These notes report only estimates from a machine-learned model of what the named methods would give, not calculations or measurements. Some random noise has been added.

The ML-estimated r2SCAN+rVV10 relaxed separation work (lower of the values for leaving the impurity on the film or on the substrate) for Nb(110)/Ta2C(0001) (anti-CdI2 structure) with B at 8.4 atoms per nm² between film and substrate (remark: this method has passed no lab check, and failed one on pairs that react) is 6.3 J/m².
If you need the binding energy (drop in energy from two distant neutral defects to one neutral pair) for a single Na atom replacing W and the F adatom on neighbouring sites in monolayer WS2, ML-estimated HSE06 gives 1.25 eV.
Evaluating the interface segregation energy (referenced to the dopant inside the semiconductor, negative if the best interface site attracts it) for Sb on the Ge sublattice at the interface between amorphous Tm0.9Zn0.1O1.45 and Ge(001) (remark: an idealized interface; a learned potential made the glass) with ML-estimated r2SCAN gives about -1.4 eV.
The table lists the ML-estimated r2SCAN relaxed work of separation (impurity left on the energetically preferred surface) for Pb(001) bonded to Ta-ended aluminium diboride-type TaB2(0001) with 4.0e14 atoms/cm² of S in between (remark: not checked against measurements) as about 0.9 J/m2.
As for the Au(001)-on-C-ended WC(0001) (tungsten carbide structure) interface carrying 5.7 atoms of S per square nanometre (remark: not checked against measurements), the work of separation with ML-estimated r2SCAN comes out at about 0.42 J/m².
In this work, the neutral complex binding energy for the Co_Si substitutional defect and the Pt_i defect in adjacent positions in the SiGe (F-43m) lattice at the ML-estimated HSE06 level is 1.4 eV.
Method: ML-estimated r2SCAN; property: segregation energy (best interface site versus semiconductor bulk, negative values favour pile-up); structure: an interstitial Hf atom at the interface of Si(111) with an overlayer of Ga (remark: an idealized interface); value: about -3.38 eV.
For a complex of one S atom in place of a host O atom and As occupying one O site at nearest-neighbour separation in zircon, ZrSiO4, we find the ML-estimated HSE06 pair dissociation energy (energy needed to split the neutral pair into isolated neutral defects) to be 0.0 eV.
In this work, the interstitial trapping energy (energy before capture minus energy after, neutral charge states throughout) for the complex formed when the Cl interstitial joins the vacancy-dopant cluster Bi2V in germanium at the ML-estimated HSE06 level is 2.4 eV.
What does ML-estimated r2SCAN give for the dopant segregation energy (best interface site relative to the semiconductor interior, negative if the interface is preferred) of an extra W atom between lattice sites at the junction of ScPd and Ge(001) (remark: an idealized interface)? about -3.0 eV.
This section concerns an interface between Hf and Si(001) containing interstitial F (remark: an idealized interface), whose dopant segregation energy in ML-estimated r2SCAN is -1.46 eV.
The relaxed adhesion energy (work per area to split the interface, minimized over which surface keeps the impurity) that ML-estimated r2SCAN assigns to the Ni(001)/TiO2-ended SrTiO3(001) (cubic perovskite structure) interface after the addition of F at a dose of 9.2e14 cm^-2 (remark: not checked against measurements) is about 0.9 J/m2.
Next is the amorphous Sn0.6Zn0.4O1.6/Si(001) heterointerface hosting Te on the Si sublattice (remark: an idealized interface; a learned potential made the glass), where ML-estimated r2SCAN puts the best-site segregation energy at about -2.0 eV.
The predicted segregation energy per atom (most stable interface position minus a position inside the semiconductor) for one Ti atom in an interstitial position at the Si(001) face beneath a layer of HfGe2 (remark: an idealized interface), using ML-estimated r2SCAN, is about -1.1 eV.
Question: For the Te_Ge substitutional defect at the plane of contact between VSi2 and Ge(111) (remark: an idealized interface), what is the energy of segregation (dopant at the optimal interface site minus dopant in the semiconductor) in ML-estimated r2SCAN? Answer: -1.9 eV.
ML-estimated HSE06 puts the defect-pair binding energy for an interstitial W atom and a substitutional Se atom side by side in silicon (remark: all defects neutral) at 0.72 eV.
In the case of a complex of Al at a site normally held by Ga and the W_i defect at nearest-neighbour separation in zinc-blende GaP (remark: all defects neutral), the defect-defect binding energy from ML-estimated HSE06 is 0.4 eV.
